Estimated by a model fitted to DFT

We ran ML-r2SCAN+rVV10 on Fm-3m MgO(100) on F-43m LuNiSb(100) and found that its separation work is 0.87 J m-2. We ran ML-r2SCAN+rVV10 on a KPrS₂(0001) (R-3m)/BN(0001) (P6₃/mmc) stack and found that its separation work is 0.23 J m-2. When a ZnGeP₂(101) (I-42d)/LiBr(110) (Fm-3m) stack is calculated with ML-r2SCAN+rVV10, the separation work is 0.43 J m-2. When P4/mmm NbRu(101) on F-43m InAs(100) is calculated with ML-r2SCAN+rVV10 (remark: this method failed a lab check: work of separation), the separation work is 2.66 J m-2. When a Zr₂N₂S(0001) (P6₃/mmc)/GaN(110) (F-43m) stack is calculated with ML-r2SCAN+rVV10, the separation work is 1.93 J m-2. We ran ML-r2SCAN+rVV10 on a Th(110) (Fm-3m)/Tc(0001) (P6₃/mmc) stack and found that its separation work is 3.69 J m-2. We ran ML-r2SCAN+rVV10 on an ErMg(100) (Pm-3m)/K₂PdCl₄(111) (P4/mmm) stack (remark: this method failed a lab check: work of separation) and found that its separation work is 2.81 J m-2. When Pm-3m YZn(110) on Ia-3 Mg3P2(110) is calculated with ML-r2SCAN+rVV10 (remark: this method failed a lab check: work of separation), the separation work is 1.76 J m-2. When a TbZn(110) (Pm-3m)/BeSe(110) (F-43m) stack is calculated with ML-r2SCAN+rVV10 (remark: this method failed a lab check: work of separation), the separation work is 1.42 J m-2. We ran ML-r2SCAN+rVV10 on a CdS(110) (F-43m)/Sb₂Se₃(100) (Pnma) stack and found that its separation work is 0.34 J m-2. When a Na₃As(10-10) (P6₃/mmc)/Al₅C₃N(0001) (P6₃/mmc) stack is calculated with ML-r2SCAN+rVV10, the separation work is 0.45 J m-2. When a Ba₂ZnAs₂(110) (Ibam)/AgLaOS(102) (P4/nmm) stack is calculated with ML-r2SCAN+rVV10, the separation work is 0.73 J m-2. When a TmIn₃(110) (Pm-3m)/Re(10-10) (P6₃/mmc) stack is calculated with ML-r2SCAN+rVV10, the separation work is 3.25 J m-2. We ran ML-r2SCAN+rVV10 on a RbDyO₂(10-14) (R-3m)/Ca₂Si(011) (Pnma) stack and found that its separation work is 1.02 J m-2. When Immm Li2PdO2(001) on P63mc ZnS(10-10) is calculated with ML-r2SCAN+rVV10, the separation work is 0.54 J m-2. When an YSi₂(10-10) (P6/mmm)/TlAgTe(100) (Pnma) stack is calculated with ML-r2SCAN+rVV10 (remark: this method failed a lab check: work of separation), the separation work is 0.63 J m-2.